Properties predicted by machine learning for possibly hypothetical materials

MAX-phase V$_2$GaN by ML-DFT-r2SCAN → interband ε$_2$ averaged over 800–2500 nm 35
HfTiMn [Imma] by ML-DFT-r2SCAN → interband ε$_2$ averaged over 800–2500 nm 40
La$_3$SnN [Cmmm] by ML-DFT-r2SCAN → interband ε$_2$ averaged over 800–2500 nm 23
ZrNb$_3$Zn$_2$C$_2$ [P3m1] by ML-DFT-r2SCAN → interband ε$_2$ averaged over 800–2500 nm 36
La$_{30}$Al$_2$Zn$_{25}$In$_3$ [Cmmm] by ML-DFT-r2SCAN → interband ε$_2$ averaged over 800–2500 nm 38
SrUBeN [R$\bar{3}$m] by ML-DFT-r2SCAN → interband ε$_2$ averaged over 800–2500 nm 26
Ca7Mg12Co7Ag3Rh7 [P-3m1] by ML-DFT-r2SCAN → interband ε$_2$ averaged over 800–2500 nm 41
Pd$_2$Pt$_2$Ti [Immm] by ML-DFT-r2SCAN → interband ε$_2$ averaged over 800–2500 nm 41
Ir$_3$Pt$_2$P$_2$ [Cmcm] by ML-r2SCAN+rVV10 → interband ε$_2$ averaged over 800–2500 nm 36
LaMgPt [P$\bar{6}$2m] by ML-DFT-r2SCAN → interband ε$_2$ averaged over 800–2500 nm 37
Au$_5$Ga$_6$ [Immm] by ML-DFT-r2SCAN → interband ε$_2$ averaged over 800–2500 nm 71
Rh5Ge3 [Pbam] by ML-DFT-r2SCAN → interband ε$_2$ averaged over 800–2500 nm 40
Ca$_4$Cd$_3$Pb [I4/mmm] by ML-DFT-r2SCAN → interband ε$_2$ averaged over 800–2500 nm 28
RhCu [P$\bar{6}$m2] by ML-DFT-r2SCAN → interband ε$_2$ averaged over 800–2500 nm 60
Hf$_4$Mg$_2$Ta$_2$C$_3$ [P2$_1$/c] by ML-DFT-r2SCAN → interband ε$_2$ averaged over 800–2500 nm 32
AlSi$_2$Ni$_4$Pd$_{10}$Pt [Cm] by ML-DFT-r2SCAN → interband ε$_2$ averaged over 800–2500 nm 51
Ca$_3$RuInP$_4$ [Cmc2$_1$] by ML-DFT-r2SCAN → interband ε$_2$ averaged over 800–2500 nm 11
CaScInNi [P4mm] by ML-DFT-r2SCAN → interband ε$_2$ averaged over 800–2500 nm 27
Ce$_2$GaBi$_3$ [P$\bar{4}$m2] by ML-DFT-r2SCAN → interband ε$_2$ averaged over 800–2500 nm 26
Li$_3$TiSn$_{11}$Pd$_7$Au$_2$ [Amm2] by ML-DFT-r2SCAN → interband ε$_2$ averaged over 800–2500 nm 50
TbSnAs [Pnma] by ML-DFT-r2SCAN → interband ε$_2$ averaged over 800–2500 nm 26
Ba$_3$Rh$_3$Ge [Cmcm] by ML-DFT-r2SCAN → interband ε$_2$ averaged over 800–2500 nm 25
CaZr2N3 [Immm] by ML-DFT-r2SCAN → interband ε$_2$ averaged over 800–2500 nm 8
Sm$_3$Mg$_{15}$GaO$_{10}$ [Imma] by ML-DFT-r2SCAN → interband ε$_2$ averaged over 800–2500 nm 21